# Predictions of a model fitted to DFT (not calculations)

- (SiO$_{2}$)$_{0.639}$(B$_{2}$O$_{3}$)$_{0.272}$(Li$_{2}$O)$_{0.088}$ glass: ML-r²SCAN (remark: a learned potential made the glass) static dielectric constant 4.25
- (MgO)$_{0.718}$(Al$_{2}$O$_{3}$)$_{0.173}$(Ta$_{2}$O$_{5}$)$_{0.109}$ glass: ML-r²SCAN (remark: a learned potential made the glass) static dielectric constant 11.8
- LiNiPaSe3 [#11]: ML-DD-r2SCANH with spin-orbit coupling estimated energy band gap 0.71 eV
- TiVSnC [#164], (01$\bar{1}$2) slab: ML-r²SCAN work function Φ 3.99 eV